compound	symmetry	method	remark	estimated spin-orbit-corrected direct band-gap energy [eV]
CuErSnSe3	Pnma, orthorhombic	ML-hybrid DFT (HSE06)	4f levels left out	1.84
Se2WO7	P-1	ML-DFT (r2SCAN)	-	3.12
M′-type TaNdO4	-	ML-DFT (r2SCAN)	4f levels left out	4.83
Ti3Ba2S8	C2/m, monoclinic	ML-r2SCAN+rVV10	-	1.02
AlNi3HO4	I4/mcm, tetragonal	ML-GW (G0W0 from r2SCAN)	-	3.45
TiSrTeO6	P312, trigonal	ML-DFT (r2SCAN)	-	3.19
Hg3Ag4MgLi3NaBr16	Imma, orthorhombic	ML-hybrid DFT (HSE06)	-	2.16
Ra(PH3)2(CH4)2	Pnc2	ML-hybrid DFT (HSE06)	-	4.66
WS4O	P-1, triclinic	ML-r2SCAN+rVV10	-	1.32
Th2KSb3	P-3m1, trigonal	ML-r2SCAN+rVV10	-	0.80
HfGeTe2Se2	Cmc2_1, orthorhombic	ML-hybrid DFT (HSE06)	-	0.89
KCs2MnCl4	P2/m, monoclinic	ML-r2SCAN+rVV10	-	3.33
Ga6Pa3Mg5Y3Sr6O32	C2/m, monoclinic	ML-hybrid DFT (HSE06)	-	4.95
FrBSe2O8	P-3, trigonal	ML-DFT (r2SCAN)	-	4.69
Au2SrCs3I29	P-1, triclinic	ML-r2SCAN+rVV10	-	0.93
Cs2PCl7	Fm-3m, cubic	ML-r2SCAN+rVV10	-	1.16
ScSrTlCl6	P-31c, trigonal	ML-r2SCAN+rVV10	-	3.66
Ag2Cd3Pa2CaBr12	P2/c, monoclinic	ML-r2SCAN+rVV10	-	0.56
Tl2OF4	C2/c, monoclinic	ML-r2SCAN+rVV10	-	1.31
PbTa2Zr2Gd2O13	Ima2, orthorhombic	ML-hybrid DFT (HSE06)	-	4.48
Eu14MoO24	I4/m	ML-hybrid DFT (HSE06)	-	2.59
Pb2Pd(SeO3)2I2	P21/c	ML-hybrid DFT (HSE06)	-	2.53
GePbSe2S2	P21	ML-r2SCAN+rVV10	-	1.15
Sn9Ba7O24	R3m, rhombohedral	ML-DFT (r2SCAN)	-	0.86
CuBaSbSe3	P2_1/m, monoclinic	ML-r2SCAN+rVV10	-	0.69
Cs3Sr2PaTe6	C2/m	ML-r2SCAN+rVV10	-	1.33
Fr6AtH2AuBr2	P-3m1, trigonal	ML-hybrid DFT (HSE06)	-	2.99
Li9Na3S4O2	P2_1/m, monoclinic	ML-hybrid DFT (HSE06)	-	4.40
Sr2H2ICl	P4mm	ML-hybrid DFT (HSE06)	-	4.61
Fr2GeY4O9	C2, monoclinic	ML-hybrid DFT (HSE06)	-	4.67
Na20As3PS16Br8	P-1, triclinic	ML-hybrid DFT (HSE06)	-	3.29
C14H14Al2N2O12Pt	P-1	ML-r2SCAN+rVV10	-	2.34